Surrogate-model predictions for known or invented materials

Within ML-r²SCAN+rVV10 with HSE06 band edges, interstitial O in InMnO3 (Pnma) (in the growth that favours it most) (remark: further charges may be stable) is found to have a defect formation energy with EF halfway between the VBM and CBM of 2.80 eV.

Within ML-r²SCAN+rVV10 with HSE06 band edges, a La vacancy in lanthanum cobalt sulfide LaCoS (No. 216) (in the growth regime where the defect forms most readily) (remark: further charges may be stable) is found to have a defect formation energy with EF halfway between the VBM and CBM of 1.41 eV.